Values estimated by a neural network for known or invented materials (not calculations)

ML-HSE06 + SOC predicts that Al₀.₁₂₅Ga₀.₈₇₅As/In₀.₃₁₂₅Al₀.₆₈₇₅P, strained to GaAs₀.₃₇₅P₀.₆₂₅ (110) (remark: this method failed a lab check) has a ΔE_v (Al₀.₁₂₅Ga₀.₈₇₅As relative to In₀.₃₁₂₅Al₀.₆₈₇₅P) of 0.87 eV.